Estimated by a model fitted to DFT

Q: What does estimated r2SCAN+rVV10 give for cubic FeSi (100) grown on tetragonal Ba₂CaWO₆ (110)?
A: The interface separation energy is 2.16 J/m^2.

Task: estimate the estimated r2SCAN+rVV10 result for Tl(0001) on Al2O3(01−12) (corundum structure) (remark: this method failed a lab check: a work of adhesion's change between two substrates).
Answer: work of interfacial separation per unit area 0.5 J/m^2

Q: What does estimated r2SCAN+rVV10 give for pyrite-type PdAs₂ (110) grown on cubic FeCo (110)?
A: The interface separation energy is 2.67 J/m^2.

Q: What does estimated r2SCAN+rVV10 give for B2 TiTc (100) grown on tetragonal BaO₂ (110) (remark: this method failed a lab check: work of separation)?
A: The interface separation energy is 4.96 J/m^2.

Q: What does estimated r2SCAN+rVV10 give for MAX-phase Ti₂AlN (0001) grown on tetragonal CuGaS₂ (101) (remark: this method failed a lab check: work of separation)?
A: The interface separation energy is 3.26 J/m^2.

Q: What does estimated r2SCAN+rVV10 give for orthorhombic Ag₂BaSnSe₄ (010) grown on orthorhombic SrCaSi (001)?
A: The interface separation energy is 1.32 J/m^2.

Task: estimate the estimated r2SCAN+rVV10 result for tetragonal ZrSiS (001) grown on pyrochlore Bi₂Ir₂O₇ (100).
Answer: interface separation energy 1.03 J/m^2

Task: estimate the estimated r2SCAN+rVV10 result for orthorhombic HfTe₅ (010) grown on orthorhombic ZrTe₅ (010).
Answer: interface separation energy 0.32 J/m^2

Q: What does estimated r2SCAN+rVV10 give for I41md NbP(001) on Cmc21 K2Se3(010) (remark: this method failed a lab check: work of separation)?
A: The interface separation energy is 2.78 J/m^2.

Q: What does estimated r2SCAN+rVV10 give for Im-3m Nb(100) on P63/mmc Os(10-10)?
A: The interface separation energy is 5.59 J/m^2.

Task: estimate the estimated r2SCAN+rVV10 result for hexagonal WSe₂ (0001) grown on orthorhombic Ca₃GeO (110).
Answer: interface separation energy 0.71 J/m^2

Q: What does estimated r2SCAN+rVV10 give for cubic LaSe (100) grown on rhombohedral AlF₃ (101̄1) (remark: this method failed a lab check: work of separation)?
A: The interface separation energy is 0.85 J/m^2.